Properties predicted by machine learning for materials that may not exist

[ML-r2SCAN+rVV10 on a learned potential's paths] As4Ca4GaLi (P2_1, No. 4), calcium diffusion via vacancies, ion charge: 3, path: the easiest: diffusion energy barrier = 0.9 eV
[ML-r2SCAN] BaTaF7 (P21/m): ΔE_f = -3.8 eV atom⁻¹
[ML-r2SCAN+rVV10] CaAu2SnSe4 (I222): bulk elastic modulus = 26 GPa
[ML-r2SCAN+rVV10] Be8H10Mn3N4O2Ta4 (P-1, No. 2): shear modulus of elasticity = 76 GPa
[ML-r2SCAN] largely disordered Tl3Ni on an a-Al2O3 substrate, with 7 O/nm² at the interface (remark: a learned potential made the glass; this method failed a lab check): effective workfunction Φ_eff = 5.0 eV
[ML-r2SCAN, quasi-harmonic to first order] SSi8 (P4_2/mnm, No. 136): r2SCAN-calculated average linear thermal expansivity at room temperature = 4 ×10⁻⁶ K⁻¹
[ML-HSE06] Cd3Mn12Se16Ta (R3m, No. 160): estimated electronic band gap = 1.2 eV
[ML-r2SCAN] CGeSn (P-1, No. 2): shear modulus of elasticity = 37 GPa
[ML-r2SCAN+rVV10] melt-quenched amorphous Ge33Se55Si12 (remark: a learned potential made the glass): E = 24 GPa
[ML-r2SCAN+rVV10] Bi2STe2 (Immm, No. 71): hole effective mass = 0.17 m0
[ML-r2SCAN+rVV10] Gd6Si3Pd2O19 (R-3): average electron effective mass = 5 m0
[ML-r2SCAN] Ru2Si2Sr (Fddd, No. 70): Drude plasma frequency = 1.7 eV
[ML-r2SCAN] Nb2O12Sn2Sr3 (R-3m, No. 166): shear modulus of elasticity = 103 GPa
[ML-r2SCAN] ScPd6Pt (P4/mmm): estimated electronic band gap = 0.0 eV
[ML-r2SCAN+rVV10 with HSE06 band edges] MoSe2(0001) (P6_3/mmc)/BaO(100) (Fm-3m), fit 2: valence band offset (MoSe2 relative to BaO) = -0.3 eV
[ML-r2SCAN] ordered ScInTe0.5Se2S0.5 (Immm, No. 71): average electron effective mass = 0.27 m0
[an ML model of a learned potential] melt-quenched amorphous Si0.44Al0.41Y0.08Ta0.07OxNy (N/(N+O) = 0.11): volumetric mass density = 3.3 g cm⁻³
[ML-HSE06+SOC] In0.4375Ga0.5625As0.6875P0.3125/GaSb0.1875As0.8125 interface, coherently strained to (001)-oriented In0.8125Ga0.1875P (remark: this method failed a lab check): valence band offset (In0.4375Ga0.5625As0.6875P0.3125 relative to GaAs0.8125Sb0.1875) = -0.3 eV
[ML-r2SCAN+rVV10] NbTe2 bilayer (remark: this method failed a lab check): work of adhesion = 0.45 J/m²
[an ML model of a dielectric-dependent hybrid+SOC] β-Ga1.5Al0.5O3/β-Ga0.75Al1.25O3 interface, coherently strained to (010)-oriented β-Al0.5In0.25Ga1.25O3 (remark: this method failed a lab check): conduction band offset (β-Al1.25Ga0.75O3 relative to β-Al0.5Ga1.5O3) = 0.8 eV
[ML-r2SCAN with HSE06 band edges] AlF3 (Cmcm, No. 63), H_i center (remark: further charges may be stable): (+/0) CTL above the VBM = 6.9 eV
[ML-r2SCAN] crystalline NbW on an a-HfO2 substrate (remark: a learned potential made the glass): W_sep (unrelaxed) = 3.0 J/m²
[ML-r2SCAN+rVV10 with HSE06 band edges] LiGaO2(100)/TiAl(101) interface: electron barrier height = 0.9 eV
[ML-r2SCAN] PSe5Tb5 (C2/m, No. 12): shear modulus of elasticity = 46 GPa